# ML estimates for known or invented materials (not simulated directly)

formula & symmetry & method & remark & highest optical phonon frequency at Γ [cm-1] \\
\hline
BiDyF₆ & Fm-3m & ML-DFT-r2SCAN & without LO-TO splitting & 538 \\